Estimated by a model fitted to DFT

When Ca occupying one In site and As at a site normally held by In side by side in zinc-blende InP is calculated with ML-estimated HSE06 (remark: shallow levels aren't counted), the thermodynamic charge transition level (+1/0) from the valence band is 0.88 eV. We ran ML-estimated HSE06 on a vacancy left by a missing Ga atom in the first coordination shell of interstitial C in β-Ga2O3 (C2/m) (remark: shallow levels aren't counted) and found that its transition level above valence band (+1/0) is 1.57 eV. We ran estimated HSE06 on a single N atom replacing Ge and a vacancy on the Ge sublattice side by side in SiGe, ordered as zinc blende (the real alloy is random) and found that its reaction energy gain for N_Ge(+1) + v_Ge(0) → N_Ge–v_Ge(+1) is 0.64 eV. When substitutional indium on the zirconium sublattice paired with a potassium atom at an interstitial site in monoclinic ZrO2 is calculated with estimated HSE06 (remark: shallow levels aren't counted), the location of ε(+1/0) above the valence band edge is 0.4 eV. We ran ML-estimated HSE06 on As on O's site next to Ca on Si's site in alpha-quartz SiO2 (P3221) (remark: shallow levels aren't counted) and found that its position of the -1/-2 level above the VBM is 5.71 eV. When the nearest-neighbour pair of the W-on-Ga substitution and substitutional Mg on the Ga site in wurtzite GaN (P63mc) is calculated with surrogate HSE06, the binding energy when E_F lies at the valence band's top is 1.23 eV. We ran ML-r2SCAN on Pd on interstitial sites in the 0 charge state in BAs (F-43m) (zinc-blende) and found that its diffusion barrier is 0.99 eV. We ran ML-predicted HSE06 on a vacant Si site beside Y substituting for Si in hafnon, HfSiO4 and found that its complex binding energy for total charge -4 is -0.03 eV. When the P_O-Na_i pair in wurtzite ZnO (P63mc) is calculated with ML-estimated HSE06, the energy released by the reaction P_O(-1) + Na_i(+1) → P_O–Na_i(0) is 0.73 eV. We ran ML-estimated r2SCAN on B-site Li with an adjacent B vacancy [-5] in BN (zinc-blende) and found that its rate-limiting migration barrier is 3.02 eV. We ran ML-estimated HSE06 on one Re atom in place of a host Ge atom immediately neighbouring Sb substituting for Ge in diamond-cubic Ge (Fd-3m) and found that its binding energy with the Fermi level at the valence band's top is -0.39 eV. We ran surrogate r2SCAN on N on interstitial sites [+1] in zinc-blende AlAs and found that its rate-limiting migration barrier is 1.47 eV.